Fm-3m SrCl2(111) on a Fm-3m BaSe(100) substrate by ML-r2SCAN+rVV10 (remark: this method failed a lab check) -> work of separation (WoS) 0.36 J/m^2
P-1 Nb2Se9(001) on a F-43m InP(100) substrate by ML-r2SCAN+rVV10 (remark: this method failed a lab check) -> work of separation (WoS) 1.07 J/m^2
Fm-3m Ca(110) on a R-3m CuInO2(01-12) substrate by ML-r2SCAN+rVV10 (remark: this method failed a lab check) -> work of separation (WoS) 2.29 J/m^2
C2/c Ba2ZnO3(010) on C2/m Ga2O3(100) by ML-r2SCAN+rVV10 (remark: this method failed a lab check) -> work of separation (WoS) 0.63 J/m^2
F-43m InP(100) on a Pnma NiSi(111) substrate by ML-r2SCAN+rVV10 (remark: this method failed a lab check) -> work of separation (WoS) 2.38 J/m^2
F-43m ScNiSb(110) on a Pnma Sb2Se3(101) substrate, fit 2 by ML-r2SCAN+rVV10 (remark: this method failed a lab check) -> work of separation (WoS) 1.38 J/m^2
Fm-3m Yb(100) on a Fm-3m TiN(100) substrate by ML-r2SCAN+rVV10 (remark: this method failed a lab check) -> work of separation (WoS) 1.55 J/m^2
P-3m1 Sb2Te(0001) on an I-42d SiO2(001) substrate by ML-r2SCAN+rVV10 (remark: this method failed a lab check) -> work of separation (WoS) 0.83 J/m^2
Pm-3m HoRh(100) on a Pm-3n V3Ge(100) substrate by ML-r2SCAN+rVV10 (remark: this method failed a lab check) -> work of separation (WoS) 4.38 J/m^2
P21/m Pt6Si5(001) on P4/nmm SrHBr(001) by ML-r2SCAN+rVV10 (remark: this method failed a lab check) -> work of separation (WoS) 0.36 J/m^2
P4/nmm SrHCl(101) on a Pm-3m FeCo(110) substrate by ML-r2SCAN+rVV10 (remark: this method failed a lab check) -> work of separation (WoS) 1.19 J/m^2
Imma BaAg2(011) on a Pnma GeS(100) substrate by ML-r2SCAN+rVV10 (remark: this method failed a lab check) -> work of separation (WoS) 0.85 J/m^2
I-42d CuAlTe2(110) on an Ia-3 Lu2O3(110) substrate by ML-r2SCAN+rVV10 (remark: this method failed a lab check) -> work of separation (WoS) 0.92 J/m^2
P6_3/mmc GaS(0001) on a Fm-3m K2PtCl6(111) substrate by ML-r2SCAN+rVV10 (remark: this method failed a lab check) -> work of separation (WoS) 0.22 J/m^2
I4/mmm In(110) on a P2_13 RhSi(100) substrate by ML-r2SCAN+rVV10 (remark: this method failed a lab check) -> work of separation (WoS) 1.73 J/m^2
P6_3/mmc MoTe2(0001) on a Pnma NiSi(111) substrate by ML-r2SCAN+rVV10 (remark: this method failed a lab check) -> work of separation (WoS) 1.05 J/m^2
Cmcm YGe3(001) on a P2_1/c ZrO2(110) substrate by ML-r2SCAN+rVV10 (remark: this method failed a lab check) -> work of separation (WoS) 1.20 J/m^2
P2_13 PdGa(100) on a Pm-3n Nb3Pt(111) substrate by ML-r2SCAN+rVV10 (remark: this method failed a lab check) -> work of separation (WoS) 3.61 J/m^2
P-3m1 BaMg2Bi2(0001) on Pm-3m TbHg(111) by ML-r2SCAN+rVV10 (remark: this method failed a lab check) -> work of separation (WoS) 1.66 J/m^2
Pm-3m PrMg(111) on R-3m PdCoO2(0001) by ML-r2SCAN+rVV10 (remark: this method failed a lab check) -> work of separation (WoS) 5.17 J/m^2
P6_3/mmc WS2(0001) on a Cmcm Sr3Sn2O7(100) substrate by ML-r2SCAN+rVV10 (remark: this method failed a lab check) -> work of separation (WoS) 0.39 J/m^2
Pm-3m NiAl(110) on a P3_121 Te(10-10) substrate by ML-r2SCAN+rVV10 (remark: this method failed a lab check) -> work of separation (WoS) 1.27 J/m^2
I4_1md NbAs(001) on an I-42d AgAlS2(101) substrate by ML-r2SCAN+rVV10 (remark: this method failed a lab check) -> work of separation (WoS) 2.34 J/m^2
R-3 YI3(0001) on Fm-3m CaS(100) by ML-r2SCAN+rVV10 (remark: this method failed a lab check) -> work of separation (WoS) 0.23 J/m^2
I4/mcm BaTe2(112) on P-6m2 InSe(0001) by ML-r2SCAN+rVV10 (remark: this method failed a lab check) -> work of separation (WoS) 0.31 J/m^2
Fm-3m LaBi(100) on Pnma Pt3Ge2(100) by ML-r2SCAN+rVV10 (remark: this method failed a lab check) -> work of separation (WoS) 2.00 J/m^2
P-3m1 PtTe2(0001) on a P2_1/m MoTe2(001) substrate by ML-r2SCAN+rVV10 (remark: this method failed a lab check) -> work of separation (WoS) 0.34 J/m^2
C2/m SrBi2O4(100) on Fddd TiGe2(010) by ML-r2SCAN+rVV10 (remark: this method failed a lab check) -> work of separation (WoS) 0.53 J/m^2
P4_2/mnm MoO2(001) on a Fm-3m HfC(100) substrate by ML-r2SCAN+rVV10 (remark: this method failed a lab check) -> work of separation (WoS) 2.02 J/m^2
Pnma NaMgF3(001) on a Fm-3m VN(100) substrate, fit 2 by ML-r2SCAN+rVV10 (remark: this method failed a lab check) -> work of separation (WoS) 0.95 J/m^2
Pnna SnWO4(010) on a P4_2/mnm SnO2(100) substrate by ML-r2SCAN+rVV10 (remark: this method failed a lab check) -> work of separation (WoS) 0.60 J/m^2
Pm-3m BaMoO3(110) on a Pnma GeS(100) substrate by ML-r2SCAN+rVV10 (remark: this method failed a lab check) -> work of separation (WoS) 0.62 J/m^2